Estimated by a model fitted to DFT

1. Bi₃Se₄(0001) on CaWO₄(001): surrogate r2SCAN+rVV10 (remark: this method failed a lab check: work of separation) work of separation W_sep 0.3 J m⁻²
2. Fm-3m HfC(100) on P-3m1 MgO2H2(0001): surrogate r2SCAN+rVV10 (remark: this method failed a lab check: work of separation) work of separation W_sep 0.6 J m⁻²
3. HfGe₂(010) on TiAl₃(001): surrogate r2SCAN+rVV10 work of separation W_sep 4 J m⁻²
4. Ti₃AlC(111) on Ta₂N(0001): surrogate r2SCAN+rVV10 work of separation W_sep 6.1 J m⁻²
5. Cr₃C(001) on ZrSiSe(001): surrogate r2SCAN+rVV10 work of separation W_sep 2.2 J m⁻²
6. Pt₂Si₃(0001) on Tl(101̄0): surrogate r2SCAN+rVV10 work of separation W_sep 1.4 J m⁻²
7. SrP(101̄0) on CaO₂(001): surrogate r2SCAN+rVV10 work of separation W_sep 1.9 J m⁻²
8. Cu₃Au(100) on rhombohedral Al₂O₃(112̄3): surrogate r2SCAN+rVV10 (remark: this method failed a lab check: work of separation) work of separation W_sep 1.7 J m⁻²
9. Pt(100) on MoB₂(101̄4): surrogate r2SCAN+rVV10 work of separation W_sep 4.5 J m⁻²
10. P63/mmc MgMoN2(10-10) on Pnma SrZnO2(001): surrogate r2SCAN+rVV10 work of separation W_sep 1.2 J m⁻²
11. TaSb₂(201̄) on Ni₂Ge(100): surrogate r2SCAN+rVV10 work of separation W_sep 2 J m⁻²
12. Bi(0001) on NbP(101): surrogate r2SCAN+rVV10 work of separation W_sep 1.1 J m⁻²
13. P6/mmm ZrB2(10-11) on Fm-3m Li2O(111): surrogate r2SCAN+rVV10 (remark: this method failed a lab check: work of separation) work of separation W_sep 1 J m⁻²
14. Ba₂NF(0001) on Ge₂As₂Te₅(0001): surrogate r2SCAN+rVV10 work of separation W_sep 0.6 J m⁻²
15. P63/mmc Mg(10-10) on P2/c ScTaO4(110): surrogate r2SCAN+rVV10 (remark: this method failed a lab check: work of separation) work of separation W_sep 1.1 J m⁻²
16. RbHoO₂(0001) on cubic SrZrO₃(110): surrogate r2SCAN+rVV10 work of separation W_sep 0.3 J m⁻²
17. Im-3m Fe(100) on Pm-3n W(110): surrogate r2SCAN+rVV10 work of separation W_sep 5.1 J m⁻²
18. Fddd TiGe2(001) on P4/mmm FePd(001): surrogate r2SCAN+rVV10 work of separation W_sep 3.9 J m⁻²
19. Ba₂NF(101̄4) on LaInO₃(001): surrogate r2SCAN+rVV10 work of separation W_sep 1 J m⁻²
20. Nb₄AlC₃(0001) on Nb₃Pt(111): surrogate r2SCAN+rVV10 work of separation W_sep 4.1 J m⁻²
21. Mo₃Si(110) on Li₃NbO₄(110): surrogate r2SCAN+rVV10 (remark: this method failed a lab check: work of separation) work of separation W_sep 1.6 J m⁻²
22. MnPt(001) on tetragonal HfO₂(001): surrogate r2SCAN+rVV10 (remark: this method failed a lab check: work of separation) work of separation W_sep 1.6 J m⁻²
23. rhombohedral LaAlO₃(101̄4) on NdAlO₃(112̄0): surrogate r2SCAN+rVV10 work of separation W_sep 3.5 J m⁻²
24. MnO₂(110) on Ba₃P₄(110): surrogate r2SCAN+rVV10 work of separation W_sep 1.5 J m⁻²
25. ZrC(100) on KBr(100): surrogate r2SCAN+rVV10 (remark: this method failed a lab check: work of separation) work of separation W_sep 0.4 J m⁻²
26. NbB₂(0001) on PdCoO₂(011̄2): surrogate r2SCAN+rVV10 work of separation W_sep 4 J m⁻²
27. Im-3m Mo(111) on Pnma Ir2Si(100): surrogate r2SCAN+rVV10 work of separation W_sep 5.8 J m⁻²
28. Pb(111) on TiSe₂(0001): surrogate r2SCAN+rVV10 work of separation W_sep 0.7 J m⁻²
29. Fm-3m Ni(111) on P-31c Ti6O(10-10): surrogate r2SCAN+rVV10 work of separation W_sep 4.4 J m⁻²
30. BaZnOS(010) on tetragonal PbTiO₃(100): surrogate r2SCAN+rVV10 work of separation W_sep 0.7 J m⁻²
31. MnIr(112) on B₆P(101̄1): surrogate r2SCAN+rVV10 (remark: this method failed a lab check: work of separation) work of separation W_sep 3.7 J m⁻²
32. Fd-3m ScNi2(110) on P6/mmm SrPd5(0001): surrogate r2SCAN+rVV10 work of separation W_sep 4.3 J m⁻²